Formula, Space group, Theory, Static permittivity
LiPaUO6, C2/m, ML-r2SCANh, 20.7
CaY2PdO6, P2_1/c, ML-DFT-r2SCAN, 18.1
NaScSe2, R3m, ML-r2SCAN and r2SCAN+rVV10, 15.4
Ca2ZnMoO6, P-1, ML-DFT-r2SCAN, 32.3
Sr6In2Al4O15, C2, ML-DFT-r2SCAN, 15.2
Y2MgMoO6, P-1, ML-r2SCAN+U and HSE06, 17.8
Rb2Li2CeS4, C2/m, ML-r2SCAN+rVV10, 10.8
C9H7NS2, P2_1/c, ML-DFT-r2SCAN, 4.28
Tb7Zn5Te7O22F11, P2_1/m, ML-DFT-HSE06, 12.2
C4H8CoO7, P-1, ML-r2SCAN+U and HSE06, 4.55
Ge2S3, Pnma, ML-r2SCAN and r2SCAN+rVV10, 16.7
ZnMn2O3, Imm2, ML-r2SCAN+U and HSE06, 8.7
tetragonal copper(II) chromite, I4_1/amd, ML-r2SCAN+U and HSE06, 15.0
K5NaNd3YF18, P1, ML-DFT-r2SCAN, 8.1
MgGaGeAs3, P-1, ML-DFT-r2SCAN, 13.5
NaTa2AgAs2O11, P-1, ML-DFT-r2SCAN, 21.5